Properties predicted by machine learning for real and hypothetical materials:

Compound, Symmetry, Case, Method, Remark, Result
Pt2Si on AlP(110), -, -, ML-r²SCAN, -, interface energy 0.72 J/m²
interface of In0.3125Al0.25Ga0.4375As with InP grown on GaSb(001), -, -, ML-HSE06 + spin-orbit coupling, this method failed a lab check, hole barrier from the first layer into the second 0.35 eV
ZrTi2Si6N12, "Pbam, #55", -, ML-r²SCAN, -, estimated band gap 1.33 eV
Sm3Rh2Si4, C2/m, (20-1) surface, ML-r²SCAN, -, work function 2.88 eV
Y5TeSe4, "R-3m, #166", -, ML-r²SCAN+rVV10, -, formation energy -1.94 eV per atom
Co (0001)/TiSi (001), -, -, ML-r²SCAN+rVV10, this method failed a lab check, work of separation 3.67 J/m²
In4GaBi3, "C2/m, #12", -, ML-r²SCAN+rVV10, -, plasma frequency 6.18 eV
LiCu3W4O16(01-1) slab, "P1, #1", from the bulk band edges, ML-r²SCAN, -, ionization energy 7.25 eV
amorphous Zn0.71W0.15Si0.07In0.07O1.41, -, -, ML-r²SCAN+rVV10, a learned potential made the glass, density 5.85 g/cm³
interface between Mg2Y and InGaP2 (001), -, -, ML-r²SCAN with HSE06 band edges, this method failed a lab check, electron barrier 0.52 eV
Ca3W on amorphous SiO2, -, -, ML-r²SCAN, a learned potential made the glass; this method failed a lab check, effective work function 3.00 eV
Fr2AgAuCl6, "I4/mmm, #139", "neutral francium monovacancy, francium chemical potential at its upper limit", ML-r²SCAN+rVV10, -, formation energy 5.30 eV
P (010) (Cmce) covered by Ti (0001) (P63/mmc), -, -, ML-r²SCAN+rVV10 with HSE06 band edges, this method failed a lab check, electron barrier 0.26 eV
Hf2CrFe3, R-3m, (10-14) surface, ML-r²SCAN, -, adsorption energy of OH by r2SCAN -2.31 eV
Mg3ZrBi2Pd11S, P21/m, -, ML-r²SCAN, without LO-TO splitting, highest zone-center phonon 301 cm⁻¹
Mg2SiO4 (100) (Pnma)/Si2CN4 (100) (Aea2) interface, -, -, ML-r²SCAN+rVV10, this method failed a lab check, work of separation 1.43 J/m²
Na8Mn3PdSe12, Im-3, Se vacancy, ML-HSE06, further charges may be stable, transition level above valence band (0/-1) 0.87 eV
ScCu2Si2, I4/mmm, "neutral Si vacancy, Si-rich", ML-r²SCAN, -, formation energy 2.11 eV
Mn13O16(PO4)2, "I212121, #24", -, ML-r²SCAN+U, -, hole mass 5.1 m_e
KCsHfO3, "Cmcm, #63", -, ML-r²SCAN, -, hole mass 2.66 m_e
ScHf2Ru3, "P4/mmm, #123", -, ML-r²SCAN, -, shear modulus 97 GPa
V4O9(110) slab, "C2/c, #15", from the bulk band edges, ML-HSE06, -, ionization energy 7.55 eV
interface between NbB and InP (110), -, -, ML-r²SCAN, -, interface energy 1.29 J/m²
P3121 BeF2(10-10) on R-3m NaLuSe2(10-14), -, -, ML-r²SCAN+rVV10 with HSE06 band edges, -, valence offset (film less substrate) -6.10 eV
Cu2IrIn, "Pm, #6", -, ML-HSE06, -, estimated band gap 0.00 eV
TiCr3Mn2B4, "Amm2, #38", -, ML-r²SCAN, -, phonon-limited resistivity at 300 K 51 μΩ cm
sodium tellurate dihydrate, "C2/c, #15", at 300 kelvin, ML-r²SCAN, -, isotopically pure lattice thermal conductivity 2.62 W/(m K)
interface between Ru2Si and 4H-SiC (0001), -, -, ML-r²SCAN with HSE06 band edges, this method failed a lab check, electron barrier 1.35 eV
Fe6AlCu, "P4/mmm, #123", -, ML-GGA-PBEsol, -, phonon-limited resistivity at 300 K 13.2 μΩ cm
Co4Fe9Cl17, P-1, -, ML-r²SCAN+U+rVV10, -, estimated band gap 1.46 eV
amorphous Ta0.78Ge0.15Ti0.07O2.39, -, -, an ML model of a learned potential, -, density 5.78 g/cm³
Ti4Rh, "I4/m, #87", -, ML-r²SCAN, -, formation energy -0.36 eV per atom